Rough figures, taken from calculations and perturbed at random.

Using approximate DFT-r2SCAN, we find that the shift of the band offsets (Al0.25Ga0.75N less GaN) for H as an interstitial at the interface of Al0.25Ga0.75N on GaN(0001) (2.85×10¹⁴ per cm²) is -0.1 eV.
The approximate DFT-HSE06 shift of the band offsets (Si less Si0.75Ge0.25) for O in an interfacial interstitial site of the Si-on-Si₀.₇₅Ge₀.₂₅(001) heterostructure (sheet concentration of 1.66×10¹⁴ atoms/cm²) (remark: the alloy is an ordered stand-in; a nearly equal site gives another shift) is about -0.07 eV.
Approximate DFT-r2SCAN predicts the shift of the band offsets (Ge less Si) for lead substituted for germanium or silicon at the interface of Ge grown on Si(110) (sheet concentration of 1.59×10¹⁴ atoms/cm²) to be about 0.0 eV.
With the approximate DFT-HSE06 functional, the shift of the band offsets (Si less Si0.75Ge0.25) for O as an interstitial at the interface of Si on Si0.75Ge0.25(001) (1.66×10¹⁴ per cm²) (remark: the alloy is an ordered stand-in; a nearly equal site gives another shift) works out to -0.1 eV.
Within approximate DFT-r2SCAN, the shift of the band offsets (AlN less GaN) for substitutional P on the N site at the AlN/GaN(0001) interface (sheet concentration of 0.71×10¹⁴ atoms/cm²) comes to -0.1 eV.
Method: approximate DFT-HSE06; property: shift of the band offsets (In0.25Ga0.75N less GaN); structure: cadmium substituted for gallium or indium at the interface between In₀.₂₅Ga₀.₇₅N and the GaN(0001) substrate (sheet concentration of 2.85×10¹⁴ atoms/cm²) (remark: a nearly equal site gives another shift); value: about 0.3 eV.
Going by approximate DFT-r2SCAN, the shift of the band offsets (In0.5Al0.5As less InP) for Bi in place of As or P at the interface of In0.5Al0.5As on InP(001) (1.43×10¹⁴ per cm²) should be 0.0 eV.
As for lead substituted for germanium or silicon at the interface of Ge grown on Si(111) (sheet concentration of 1.95×10¹⁴ atoms/cm²), the shift of the band offsets (Ge less Si) with approximate DFT-r2SCAN comes out at about 0.0 eV.
For substitutional Al on the Ga site at the InAs/GaSb(001) interface (sheet concentration of 0.66×10¹⁴ atoms/cm²), the shift of the band offsets (InAs less GaSb) expected from approximate DFT-r2SCAN is about 0.00 eV.
We consider interstitial oxygen at the interface of germanium grown on (111)-oriented silicon (sheet concentration of 1.95×10¹⁴ atoms/cm²), for which the approximate DFT-r2SCAN shift of the band offsets (Ge less Si) is about 0.0 eV.
In the case of interstitial H at the AlAs/GaAs(001) interface (sheet concentration of 1.56×10¹⁴ atoms/cm²) (remark: a nearly equal site gives another shift), the shift of the band offsets (AlAs less GaAs) from approximate DFT-r2SCAN is about -0.1 eV.
With the approximate DFT-r2SCAN functional, the shift of the band offsets (Al0.25Ga0.75N less GaN) for iron substituted for aluminum or gallium at the interface between Al₀.₂₅Ga₀.₇₅N and the GaN(0001) substrate (sheet concentration of 2.85×10¹⁴ atoms/cm²) works out to about 0.03 eV.
For reference, the approximate DFT-r2SCAN shift of the band offsets (Al0.25Ga0.75N less GaN) for substitutional P on the N site at the Al₀.₂₅Ga₀.₇₅N/GaN(0001) interface (sheet concentration of 0.71×10¹⁴ atoms/cm²) is about -0.05 eV.
Approximate DFT-r2SCAN predicts the shift of the band offsets (In0.25Ga0.75As less GaAs) for aluminum substituted for gallium or indium at the interface between In₀.₂₅Ga₀.₇₅As and the GaAs(001) substrate (sheet concentration of 1.56×10¹⁴ atoms/cm²) to be about 0.0 eV.
Evaluating the shift of the band offsets (Si0.5Ge0.5 less Si) for the O interstitial at the interface between Si₀.₅Ge₀.₅ and the Si(110) substrate (sheet concentration of 1.19×10¹⁴ atoms/cm²) (remark: the alloy is an ordered stand-in) with approximate DFT-HSE06 gives about 0.00 eV.
Approximate DFT-r2SCAN predicts the shift of the band offsets (Si0.75Ge0.25 less Si) for the O interstitial at the interface between Si₀.₇₅Ge₀.₂₅ and the Si(001) substrate (sheet concentration of 1.69×10¹⁴ atoms/cm²) (remark: the alloy is an ordered stand-in; a nearly equal site gives another shift) to be 0.05 eV.
Approximate DFT-r2SCAN puts the shift of the band offsets (AlN less GaN) for interstitial H at the AlN/GaN(0001) interface (sheet concentration of 2.85×10¹⁴ atoms/cm²) at -0.14 eV.
